Surrogate-model predictions

According to ML-estimated r2SCAN+rVV10, Ti(0001) on Ni2Si(101) (Co2Si structure) (remark: this method has passed no lab check, and failed one on pairs that react) has a W_sep of 4.69 J m-2.
At the ML-estimated r2SCAN+rVV10 level, hexagonal YSi₂(101̄0) grown on hexagonal AlB₂(101̄1) shows a W_sep of 1.83 J m-2.